compound, theory, remark, hole barrier from the first layer into the second [eV]
"In0.5625Ga0.4375As0.9375P0.0625/Zn0.875Cd0.125S0.25Se0.75 heterojunction, pseudomorphic on ZnSe(001)", ML-HSE06+SOC, this method failed a lab check, 1.16
InP/In0.625Al0.375As0.625P0.375 on InP(001), ML-HSE06+SOC, this method failed a lab check, -0.13
"GaAs0.4375P0.5625/Zn0.5625Mg0.4375S0.75Se0.25 heterojunction, pseudomorphic on GaAs(001)", ML-HSE06+SOC, this method failed a lab check, 1.52
"GaAs0.875Sb0.125/In0.0625Al0.375Ga0.5625P heterojunction, pseudomorphic on GaAs(001)", ML-HSE06+SOC, this method failed a lab check, 0.76
"Si0.1875Ge0.8125/Si0.375Ge0.5625Sn0.0625 heterojunction, pseudomorphic on Si(001)", ML-HSE06+SOC, this method failed a lab check, 0.04
Hg0.3125Cd0.6875S/AlAs on InP(110), ML-HSE06+SOC, this method failed a lab check, -0.80
"germanium/Cd0.125Mg0.875Se heterojunction, pseudomorphic on InP(001)", ML-HSE06+SOC, this method failed a lab check, 2.20
"In0.1875Ga0.8125N/In0.1875Al0.1875Ga0.625N heterojunction, pseudomorphic on GaN(0001)", ML-HSE06+SOC, this method failed a lab check, 0.14
"AlAs0.4375Sb0.5625/Al0.5Ga0.5As0.25Sb0.75 heterojunction, pseudomorphic on GaSb(001)", ML-HSE06+SOC, this method failed a lab check, -0.30
"MgS0.4375Se0.5625/Hg0.1875Zn0.8125S0.0625Te0.9375 heterojunction, pseudomorphic on In0.875Ga0.125P(001)", ML-HSE06+SOC, this method failed a lab check, -2.20
GaAs0.3125P0.6875/Al0.625Ga0.375P on GaP(001), ML-HSE06+SOC, this method failed a lab check, 0.64
"indium arsenide/In0.0625Al0.1875Ga0.75As0.875Sb0.125 heterojunction, pseudomorphic on InP(001)", ML-HSE06+SOC, this method failed a lab check, 0.01
"indium arsenide/In0.25Ga0.75As0.5625Sb0.4375 heterojunction, pseudomorphic on GaP(001)", ML-HSE06+SOC, this method failed a lab check, -0.36
"GaAs0.75Sb0.25/In0.6875Ga0.3125As0.375P0.625 heterojunction, pseudomorphic on GaAs(001)", ML-HSE06+SOC, this method failed a lab check, 0.49
In0.3125Ga0.6875Sb/AlSb on Al0.75Ga0.25Sb(001), ML-HSE06+SOC, this method failed a lab check, 0.54
In0.625Ga0.375Sb/In0.375Al0.625As0.5Sb0.5 on In0.5Al0.5As(001), ML-HSE06+SOC, this method failed a lab check, 0.83
"Si0.25Ge0.75/Si0.5625Ge0.4375 heterojunction, pseudomorphic on Si0.5Ge0.5(001)", ML-HSE06+SOC, this method failed a lab check, 0.30
"Zn0.4375Mg0.5625Se0.3125Te0.6875/In0.1875Al0.8125As0.5Sb0.5 heterojunction, pseudomorphic on GaSb(110)", ML-HSE06+SOC, this method failed a lab check, -0.88
"Ge0.875Sn0.125/Si0.625Ge0.375 heterojunction, pseudomorphic on Si(110)", ML-HSE06+SOC, this method failed a lab check, 0.94
AlAs0.375P0.625/Al0.125Ga0.875P on Al0.9375Ga0.0625As0.3125P0.6875(001), ML-HSE06+SOC, this method failed a lab check, -0.36
AlAs0.875P0.125/In0.5Al0.5P on AlP0.4375Sb0.5625(001), ML-HSE06+SOC, this method failed a lab check, 0.16
"Si0.03125Ge0.96875/Si0.84375Ge0.15625 heterojunction, pseudomorphic on Al0.3125Ga0.6875As(110)", ML-HSE06+SOC, this method failed a lab check, 0.49
"In0.6875Al0.1875Ga0.125P/In0.6875Ga0.3125As0.5625P0.4375 heterojunction, pseudomorphic on In0.375Al0.625As(001)", ML-HSE06+SOC, this method failed a lab check, -0.36
Al0.25Ga0.75As0.625Sb0.375/In0.1875Al0.8125As0.8125Sb0.1875 on InP(001), ML-HSE06+SOC, this method failed a lab check, 0.45